Estimates from a network trained on simulations

Within ML-r2SCAN, ZnPd$_{14}$Mn (space group Amm2) is found to have a highest plasma frequency of 4.61 eV.